Task: estimate the ML-r2SCAN result for Mg2CePaN4 in P2/m.
Answer: DOS at the Fermi level (SOC included) 0.40 per eV per atom